TaRuCs2 (P4/mmm), (100) surface / ML-r²SCAN / surface formation energy 0.1 J/m²